# ML estimates for real and hypothetical materials (not calculations)

We ran ML-r²SCAN on a learned potential's paths on O interstitial migration in IrTlOCl4 [No. 12] (path: the easiest) and found that its migration energy ΔEm is 0.90 eV.